These calculated values have been blurred a little, so none is exact

* bixbyite Sc2O3, pair made of substitutional Al on the Sc site and substitutional Al on the Sc site: approximate hybrid DFT (HSE06) (+/0) CTL above the VBM 1.16 eV
* theta-Al2O3 (C2/m), Si on Al's site next to a vacancy of Al: approximate hybrid DFT (HSE06) (remark: the host may rearrange around Si_Al–v_Al(+1); the host may rearrange around Si_Al–v_Al(0)) (+/0) CTL above the VBM 0.83 eV